Machine-learning estimates, not calculations

| Compound | Functional | Remark | Work of separation W<sub>sep</sub> [J/m^2] |
|---|---|---|---|
| I-4 Zr<sub>3</sub>Te(100) on top of P6<sub>3</sub>/mmc MgMoN<sub>2</sub>(10-12) | ML-predicted r2SCAN+rVV10 | this method failed a lab check: work of separation | 3.17 |
| Fm-3m Rb<sub>2</sub>SnCl<sub>6</sub>(111) on top of R-3m RbLuS<sub>2</sub>(0001) | ML-predicted r2SCAN+rVV10 | - | 0.23 |
| R-3m Tl<sub>2</sub>O(0001) on top of Fm-3m PbS(100) | ML-predicted r2SCAN+rVV10 | - | 0.44 |
| P-3m1 AgScSe2(10-10) on Pnma GeSe(100) | ML-predicted r2SCAN+rVV10 | - | 0.33 |
| I4/mmm NbGa3(101) on Fm-3m Au(111) | ML-predicted r2SCAN+rVV10 | - | 2.72 |
| P4/nmm ThOS(001) on top of C2/m PaOBr<sub>3</sub>(10-1) | ML-predicted r2SCAN+rVV10 | - | 0.32 |
| P-4m2 AlGaAs<sub>2</sub>(100) [zincblende (110)] on top of P-4m2 Ga<sub>2</sub>AsP(100) [zincblende (110)] | ML-predicted r2SCAN+rVV10 | - | 2.07 |
| Pnma PtSi(100) on top of Fd-3m LaMg<sub>2</sub>(111) | ML-predicted r2SCAN+rVV10 | - | 3.16 |
| P6<sub>3</sub>/mmc LiO(10-12) on top of Pnma Ca<sub>2</sub>Sn(100) | ML-predicted r2SCAN+rVV10 | - | 2.67 |
| I4/mmm Tb<sub>2</sub>O<sub>2</sub>Te(101) on top of P4<sub>2</sub>/mnm TiO<sub>2</sub>(110) | ML-predicted r2SCAN+rVV10 | - | 1.24 |
| Fm-3m Ca(110) on F-43m AlP(100) | ML-predicted r2SCAN+rVV10 | this method failed a lab check: work of separation | 2.25 |
| Fm-3m Pt(100) on I-42d MgGeP2(100) | ML-predicted r2SCAN+rVV10 | this method failed a lab check: work of separation | 3.58 |
| Pm-3m SrMg(111) on top of Fd-3m LiGa(100) | ML-predicted r2SCAN+rVV10 | - | 1.43 |
| R-3m PdCoO<sub>2</sub>(0001) on top of R-3m RbPrSe<sub>2</sub>(0001) | ML-predicted r2SCAN+rVV10 | this method failed a lab check: work of separation | 1.14 |
| I4/mcm V<sub>5</sub>Si<sub>3</sub>(101) on top of Pnma Sr<sub>2</sub>Si(100) | ML-predicted r2SCAN+rVV10 | this method failed a lab check: work of separation | 1.77 |
| Fm-3m NdSe(100) on Pm-3m YbIn(110) | ML-predicted r2SCAN+rVV10 | - | 1.18 |
| Fd-3m NdPt2(110) on Fm-3m Li3Sb(110) | ML-predicted r2SCAN+rVV10 | this method failed a lab check: work of separation | 1.86 |
| R-3m Ti<sub>5</sub>Al<sub>2</sub>C<sub>3</sub>(0001) on top of P-3m1 HfTe<sub>2</sub>(0001) | ML-predicted r2SCAN+rVV10 | - | 1.88 |
| I4/mmm WSi<sub>2</sub>(110) on top of Pnnm Pd<sub>2</sub>B(010) | ML-predicted r2SCAN+rVV10 | - | 3 |
| Ibam Ba<sub>2</sub>ZnAs<sub>2</sub>(010) on top of P2<sub>1</sub>3 RuSi(100) | ML-predicted r2SCAN+rVV10 | - | 1.89 |
| Fm-3m ZrB<sub>12</sub>(110) on top of R-3c GaF<sub>3</sub>(01-12) | ML-predicted r2SCAN+rVV10 | this method failed a lab check: work of separation | 1.2 |
| I-42d CdGeAs<sub>2</sub>(100) on top of P4/nmm LaOBr(001) | ML-predicted r2SCAN+rVV10 | - | 0.33 |
| Fm-3m BaS(100) on P63/mmc K3Bi(0001) | ML-predicted r2SCAN+rVV10 | - | 0.31 |
| P21212 Pd7Se4(010) on P4/nmm SnO(001) | ML-predicted r2SCAN+rVV10 | this method failed a lab check: work of separation | 1.23 |